Surrogate-model predictions

4H-silicon carbide (#186), nearest-neighbor Mo<sub>C</sub>–Si<sub>C</sub> pair | ML-hybrid DFT (HSE06) | binding energy (positive if they attract) (between neutral defects): 0.16 eV
monoclinic zirconia (#14), nearest-neighbor Sc<sub>Zr</sub>–Fe<sub>i</sub> pair | ML-estimated hybrid DFT (HSE06) | binding energy (positive if they attract) (Sc_Zr(-1) + Fe_i(+3) → Sc_Zr–Fe_i(+2)): 1.02 eV
cubic gallium phosphide, nearest-neighbor Mg<sub>Ga</sub>–C<sub>i</sub> pair | surrogate hybrid DFT (HSE06) (remark: shallow levels aren't counted) | transition level above valence band (+1/0): 0.45 eV
β-gallium oxide, Mo interstitial migration, q=+6 | ML-hybrid DFT (HSE06) | migration barrier: 1.91 eV
monoclinic hafnium oxide (#14), nearest-neighbor Sc<sub>Hf</sub>–Ta<sub>Hf</sub> pair | surrogate hybrid DFT (HSE06) (remark: shallow levels aren't counted) | transition level below conduction band (0/-1): 0.9 eV
cubic Y2O3 (Ia-3), N on O's site next to S on O's site | ML-predicted hybrid DFT (HSE06) | binding energy (positive if they attract) (N_O(+1) + S_O(0) → N_O–S_O(+1)): 1.71 eV
ZB gallium arsenide, nearest-neighbor S<sub>As</sub>–Ta<sub>Ga</sub> pair | estimated hybrid DFT (HSE06) | binding energy (positive if they attract) (Fermi level at the valence band's top): -0.86 eV
low quartz (silica), nearest-neighbor Sn<sub>Si</sub>–Sn<sub>Si</sub> pair | ML-estimated hybrid DFT (HSE06) (remark: shallow levels aren't counted) | transition level above valence band (+1/0): 0.06 eV
rutile titanium dioxide, nearest-neighbor I<sub>O</sub>–V<sub>O</sub> pair | ML-predicted hybrid DFT (HSE06) | binding energy (positive if they attract) (Fermi level at mid-gap): 0.5 eV
wurtzite ZnO (P63mc), interstitial Cu next to interstitial N | ML-predicted hybrid DFT (HSE06) (remark: shallow levels aren't counted) | transition level above valence band (+1/0): 1.48 eV
wurtzite GaN (P63mc), I on N's site next to interstitial Ga | ML-predicted hybrid DFT (HSE06) (remark: shallow levels aren't counted) | transition level above valence band (+5/+3): 1.44 eV
cuprite (cuprous oxide), nearest-neighbor P<sub>Cu</sub>–P<sub>Cu</sub> pair | estimated hybrid DFT (HSE06) | binding energy (positive if they attract) (Fermi level at the valence band's top): -1.71 eV
zinc-blende indium phosphide, nearest-neighbor Cl<sub>P</sub>–Cu<sub>In</sub> pair | ML-estimated hybrid DFT (HSE06) | binding energy (positive if they attract) (Cl_P(+2) + Cu_In(-2) → Cl_P–Cu_In(0)): 1.81 eV
diamond cubic silicon (#227), nearest-neighbor Al<sub>Si</sub>–Cl<sub>Si</sub> pair | ML-estimated hybrid DFT (HSE06) | binding energy (positive if they attract) (Al_Si(-1) + Cl_Si(+1) → Al_Si–Cl_Si(0)): 1.55 eV
sapphire (alumina), nearest-neighbor Sr<sub>Al</sub>–Zr<sub>Al</sub> pair | ML-hybrid DFT (HSE06) | binding energy (positive if they attract) (Sr_Al(+1) + Zr_Al(+1) → Sr_Al–Zr_Al(+2)): 0.15 eV
wurtzite aluminum nitride (#186), nearest-neighbor Ge<sub>Al</sub>–Ta<sub>Al</sub> pair | ML-estimated hybrid DFT (HSE06) (remark: shallow levels aren't counted) | transition level above valence band (+3/+2): 2.98 eV
carbon (#227), nearest-neighbor Au<sub>C</sub>–Li<sub>i</sub> pair | estimated hybrid DFT (HSE06) (remark: shallow levels aren't counted) | transition level above valence band (0/-1): 2.6 eV
rhombohedral perovskite lanthanum aluminate, nearest-neighbor Cl<sub>O</sub>–N<sub>O</sub> pair | ML-estimated hybrid DFT (HSE06) | binding energy (positive if they attract) (Cl_O(+1) + N_O(+1) → Cl_O–N_O(+2)): 0.28 eV
zircon (ZrSiO<sub>4</sub>), nearest-neighbor Hf<sub>Si</sub>–Na<sub>i</sub> pair | ML-estimated hybrid DFT (HSE06) | binding energy (positive if they attract) (Hf_Si(0) + Na_i(+1) → Hf_Si–Na_i(+1)): 0.17 eV
α-beryllium oxide, nearest-neighbor Li<sub>Be</sub>–V<sub>O</sub> pair | ML-hybrid DFT (HSE06) (remark: shallow levels aren't counted) | transition level above valence band (+1/0): 4.79 eV
CuAu-I ordered In<sub>0.5</sub>Ga<sub>0.5</sub>As, nearest-neighbor V<sub>In</sub>–V<sub>In</sub> pair, an ordered alloy | estimated hybrid DFT (HSE06) (remark: shallow levels aren't counted) | transition level above valence band (-1/-2): 0.53 eV
BN (F-43m), Ba on B's site next to a vacancy of N | surrogate hybrid DFT (HSE06) (remark: shallow levels aren't counted) | transition level above valence band (0/-1): 4.67 eV
cubic aluminum arsenide, nearest-neighbor Ba<sub>Al</sub>–Nb<sub>Al</sub> pair | ML-predicted hybrid DFT (HSE06) (remark: shallow levels aren't counted) | transition level above valence band (+1/0): 0.94 eV
ordered Hf<sub>0.5</sub>Zr<sub>0.5</sub>O<sub>2</sub> (#7), nearest-neighbor S<sub>O</sub>–W<sub>Hf</sub> pair, an ordered alloy | surrogate hybrid DFT (HSE06) | binding energy (positive if they attract) (Fermi level at mid-gap): 0.8 eV
bixbyite In2O3 (Ia-3), Mg on In's site next to interstitial Co | surrogate hybrid DFT (HSE06) (remark: shallow levels aren't counted) | transition level above valence band (+1/0): 2.52 eV
hexagonal lanthanum oxide, Li–vacancy pair moving on the La sublattice, q=-5 | estimated hybrid DFT (HSE06) | migration barrier: 1.14 eV
β-silicon nitride, nearest-neighbor O<sub>N</sub>–Be<sub>i</sub> pair | surrogate hybrid DFT (HSE06) | binding energy (positive if they attract) (O_N(+1) + Be_i(0) → O_N–Be_i(+1)): 1.49 eV
diamond-cubic germanium, nearest-neighbor Bi<sub>Ge</sub>–Li<sub>i</sub> pair | surrogate hybrid DFT (HSE06) | binding energy (positive if they attract) (between neutral defects): 0.06 eV
cubic scandium oxide (#206), nearest-neighbor Cl<sub>O</sub>–H<sub>i</sub> pair | ML-predicted hybrid DFT (HSE06) (remark: shallow levels aren't counted) | transition level below conduction band (+4/+2): 5.64 eV
bulk 2H-tungsten diselenide, Cu interstitial migration, q=+1 | ML-DFT (r2SCAN) | migration barrier: 0.61 eV
rutile germanium dioxide (#136), nearest-neighbor V<sub>Ge</sub>–Mn<sub>i</sub> pair | estimated hybrid DFT (HSE06) | binding energy (positive if they attract) (v_Ge(0) + Mn_i(+3) → v_Ge–Mn_i(+3)): 3.92 eV
zinc-blende CdTe (F-43m), Br on Te's site next to Sb on Cd's site | ML-estimated hybrid DFT (HSE06) | binding energy (positive if they attract) (Fermi level at the conduction band's bottom): 0.19 eV